Estimated by a model fitted to DFT

crystal	functional	work of separation [J/m²]
tungsten mononitride (10-10) [P-6m2] on top of palladium(100) [Fm-3m]	ML-predicted r2SCAN+rVV10	2.2